Please note that all values here are machine-learned estimates of the indicated method's results, not actual calculations or measurements. Some random noise has been added.

The entry for the Nb (bcc)/Ge (111) heterointerface hosting Al substituting for Ge (remark: an idealized interface) records the estimated r2SCAN meta-GGA dopant segregation energy (positive if the dopant prefers the semiconductor interior to every interface site) as about -0.8 eV.
Q: What is the estimated r2SCAN meta-GGA bulk-to-interface segregation energy for the CaGe (CrB type)/Si (110) interface with an interstitial N atom (remark: an idealized interface)? A: -2.57 eV.
For interstitial Mn next to interstitial Ru in bixbyite In2O3 (Ia-3), we find the estimated HSE06 hybrid DFT binding energy E<sub>b</sub> (isolated defects minus complex) for neutral defects to be 0.79 eV.
The segregation energy (best interface site versus semiconductor bulk, negative values favour pile-up) for the RhGa/Si (111) interface with B occupying one Si site (remark: an idealized interface), according to estimated r2SCAN meta-GGA, is about -0.5 eV.
The predicted solute segregation energy (energy with the dopant at its preferred interface site less that with it in the semiconductor) for a single Ti interstitial where Al₂Hf₂O₇ meets Si (001) (remark: an idealized interface; a learned potential made the glass), using estimated r2SCAN meta-GGA, is -0.6 eV.
Going by estimated r2SCAN meta-GGA, the minimum segregation energy (interface minus semiconductor interior, at the most favourable site) for an extra H atom between lattice sites at the Al₂Mg₂O₅/Si (001) interface (remark: an idealized interface; a learned potential made the glass) should be -0.6 eV.
The binding energy E$_{b}$ (positive means attraction) for neutral defects for Mo$_{\mathrm{W}}$–F$_{\mathrm{i}}$ in 2H-tungsten disulfide (P6$_{3}$/mmc), according to estimated HSE06 hybrid DFT, is about 0.9 eV.
Evaluating the binding energy (positive if they attract) (between neutral defects) for a complex of a Mn interstitial defect and the O vacancy in cuprite Cu2O with estimated HSE06 hybrid DFT gives 1.4 eV.
We consider Sb on O's site next to interstitial S in anatase TiO2 (I41/amd), for which the estimated HSE06 hybrid DFT binding energy of the complex (neutral pair from neutral constituents, positive if bound) is 2.53 eV.
